{"formula": "K2SiO3", "sg": "P2_1/c", "xc": "ML-r2SCAN", "m_h [mₑ]": 13.7}
{"formula": "(NH4)4HgBr6", "sg": "P4/mnc", "xc": "ML-r²SCAN+rVV10", "bulk elastic modulus [GPa]": 20.8}
{"formula": "Ga11O15N", "sg": "P1", "case": "(1 0 0)-oriented surface, from the bulk band edges", "xc": "ML-HSE06", "ionisation energy [eV]": 8.04}
{"formula": "ScV6TaGe16", "sg": "Cmm2", "case": "(0 1 1)-oriented surface", "xc": "an ML model of the study of adsorption in HSE06 (starting from r²SCAN's structures)", "E_ads(H) from HSE06 [eV]": -0.20}
{"formula": "a-In–Ge–Te (59 at.% In, 4 at.% Ge and 37 at.% Te)", "xc": "ML-r²SCAN+rVV10", "remark": "a learned potential made the glass", "Young's modulus of elasticity [GPa]": 32.5}
{"formula": "AlGa2AgHg2SeS5", "sg": "I-42m", "xc": "ML-r2SCAN", "static dielectric constant ε_0": 13.0}
{"formula": "LaGe4Se8", "sg": "R-3m", "xc": "ML-r²SCAN, quasi-harmonic to first order", "average linear CTE at 300 K (r2SCAN) [ppm/K]": 15.0}
{"formula": "Hf4Co4Si7", "sg": "I4/mmm", "case": "Hf and Si on each other's sites, charge: 0", "xc": "ML-r2SCAN", "ΔE for site exchange of a nearby atom pair [eV]": 2.70}
{"formula": "junction between BiAl0.75Lu0.25O3 and KNbO3 on GdScO3(001)", "xc": "an ML model of a dielectric-dependent hybrid with spin–orbit coupling", "remark": "this method failed a lab check", "conduction-band offset (KNbO3 minus BiAl0.75Lu0.25O3) [eV]": -0.69}
{"formula": "monolayer α-In2Se3 (tetrahedral In down) on Re(0001)", "xc": "ML-r²SCAN+rVV10 with HSE06 band edges", "remark": "this method failed a lab check", "electron barrier height [eV]": 0.14}
{"formula": "Nd3Mn6Te3O17", "sg": "Pnma", "xc": "ML-r²SCAN+U and HSE06", "static dielectric constant ε_0": 15.2}
{"formula": "CaSnO3/Ca0.5Pb0.5Sn0.5Ti0.5O3 on SrTiO3(001)", "xc": "an ML model of a dielectric-dependent hybrid with spin–orbit coupling", "remark": "this method failed a lab check", "conduction-band offset (Ca0.5Pb0.5Sn0.5Ti0.5O3 minus CaSnO3) [eV]": 0.18}